1. Ca2Fe3S8 (P-1), neutral Fe vacancy, Fe-rich: ML-r²SCAN+U formation energy 2.07 eV
2. Ru₂CdHfO₇ (Imma, #74), neutral missing O atom (v_O), O-rich: ML-r²SCAN formation energy 3.38 eV
3. In4Sb3Zn (I-42m), neutral In vacancy, In-rich: ML-r²SCAN+rVV10 formation energy 0.02 eV
4. Y2Au3Cd3 (R3m), neutral Cd vacancy, Cd-rich: ML-r²SCAN formation energy 0.80 eV
5. Sn₆Ti₅Sc₅ (Amm2, #38), neutral missing Sn atom (v_Sn), Sn-rich: ML-r²SCAN formation energy 3.17 eV
6. Li₂SnTa₃ (Pmma, #51), neutral missing Sn atom (v_Sn), Sn-rich: ML-r²SCAN formation energy 3.35 eV
7. BaAl4O7 (P63/m), neutral O vacancy, O-rich: ML-r²SCAN formation energy 6.93 eV
8. ZnMg₄Se₅ (P3m1, #156), neutral missing Se atom (v_Se), Se-rich: ML-r²SCAN+rVV10 formation energy 3.93 eV
9. MoLa₂O₅ (P2₁/c, #14), neutral missing O atom (v_O), O-rich: ML-r²SCAN formation energy 4.97 eV
10. Mo₃₁SbO₄₈ (R3, #146), neutral missing O atom (v_O), O-rich: ML-r²SCAN+U formation energy 4.21 eV
11. ZrTh₂N₄ (Cmce, #64), neutral missing N atom (v_N), N-rich: ML-r²SCAN formation energy 2.53 eV
12. Ca₈P₃N₈ (C2/m, #12), neutral missing N atom (v_N), N-rich: ML-r²SCAN formation energy 1.58 eV
13. SnZnLi₂Te₄ (I4̄, #82), neutral missing Li atom (v_Li), Li-rich: ML-r²SCAN+rVV10 formation energy 2.40 eV
14. Ni₂Nb₄N (Fd3̄m, #227), neutral missing N atom (v_N), N-rich: ML-r²SCAN formation energy 3.97 eV
15. Y3Ga2Co9 (Pbam), neutral Co vacancy, Co-rich: ML-r²SCAN formation energy 0.79 eV
16. LiSiTe₂ (R3̄m, #166), neutral missing Si atom (v_Si), Si-rich: ML-r²SCAN formation energy 0.56 eV
17. Nb5W2Mo5 (C2/m), neutral W vacancy, W-rich: ML-r²SCAN formation energy 3.48 eV
18. SrCdCO₃F₂ (Pbcm, #57), neutral missing C atom (v_C), C-rich: ML-r²SCAN formation energy 7.42 eV
19. WMoSe4 (P-3m1), neutral W vacancy, W-rich: ML-r²SCAN formation energy 5.59 eV
20. Ga₃PdLa₄ (Pmm2, #25), neutral missing La atom (v_La), La-rich: ML-r²SCAN formation energy 2.44 eV
21. AlAgSc₂ (Fm3̄m, #225), neutral missing Al atom (v_Al), Al-rich: ML-r²SCAN formation energy 2.40 eV
22. TiGaCuSe₃ (Fmm2, #42), neutral missing Se atom (v_Se), Se-rich: ML-r²SCAN formation energy 2.68 eV
23. MoThLi₂O₆ (Pna2₁, #33), neutral missing O atom (v_O), O-rich: ML-r²SCAN formation energy 4.65 eV
24. Fe2MnGe (Fm-3m), neutral Fe vacancy, Fe-rich: ML-r²SCAN formation energy 0.18 eV
25. Rh₂W (Cmc2₁, #36), neutral missing W atom (v_W), W-rich: ML-r²SCAN formation energy 2.58 eV
26. BiGdSr₂O₆ (P2₁/c, #14), neutral missing O atom (v_O), O-rich: ML-r²SCAN+U formation energy 2.79 eV
27. Nb₃N₅ (Cmcm, #63), neutral missing Nb atom (v_Nb), Nb-rich: ML-r²SCAN formation energy 7.69 eV
28. NiZr3O6 (P6322), neutral O vacancy, O-rich: ML-r²SCAN formation energy 5.52 eV
29. Cu₂Zr₃P₄ (R3̄m, #166), neutral missing Cu atom (v_Cu), Cu-rich: ML-r²SCAN formation energy 0.30 eV
30. Cd₂Ca₂As₂Se (R3̄m, #166), neutral missing Se atom (v_Se), Se-rich: ML-r²SCAN+rVV10 formation energy 5.18 eV
31. SeOF₂ (P2₁, #4), neutral missing F atom (v_F), F-rich: ML-r²SCAN formation energy 3.38 eV
32. MnP₂ (Cmc2₁, #36), neutral missing P atom (v_P), P-rich: ML-r²SCAN formation energy 2.10 eV